Estimated by a model fitted to DFT

We ran surrogate r2SCAN+rVV10 on orthorhombic W2C(010) deposited on rhombohedral B6P(10-11) (remark: this method failed a lab check: work of separation) and found that its interfacial work of separation is 4.5 J m⁻². We ran surrogate r2SCAN+rVV10 on orthorhombic MgB4(100) deposited on tetragonal TlInTe2(100) and found that its interfacial work of separation is 0.5 J m⁻². When tetragonal Ni2B(101) deposited on fcc Cu(100) is calculated with surrogate r2SCAN+rVV10, the interfacial work of separation is 3.9 J m⁻². When orthorhombic Pd7Se4(100) deposited on olivine-type BeAl2O4(101) is calculated with surrogate r2SCAN+rVV10 (remark: this method failed a lab check: work of separation), the interfacial work of separation is 1 J m⁻². We ran surrogate r2SCAN+rVV10 on hexagonal Re(10-11) deposited on orthorhombic SrCaSi(001) (remark: this method failed a lab check: work of separation) and found that its interfacial work of separation is 2.5 J m⁻². We ran surrogate r2SCAN+rVV10 on CaFe2O4-type SrY2O4(100) deposited on cubic SrF2(111) and found that its interfacial work of separation is 0.5 J m⁻². We ran surrogate r2SCAN+rVV10 on cubic SrMg(100) deposited on rock-salt LiI(110) (remark: this method failed a lab check: work of separation) and found that its interfacial work of separation is 0.5 J m⁻². We ran surrogate r2SCAN+rVV10 on tetragonal Ni3P(110) deposited on perovskite Ti3AlC(100) and found that its interfacial work of separation is 3.8 J m⁻².